Formula, Method, Remark, Electron barrier [eV]
ZrRuSi in contact with GaAs(001), ML-r2SCAN with HSE06 band edges, this method failed a lab check, 0.6
NbGe2 in contact with InAlP2(110), ML-r2SCAN with HSE06 band edges, this method failed a lab check, 1.1